Estimates, from a fitted model

Columns: ML-estimated direct gap E_g^d [eV]; ML-estimated thermal conductivity λ [W/(m K)]
RbCa0.92Zn0.08AsS4: 3.07 1.21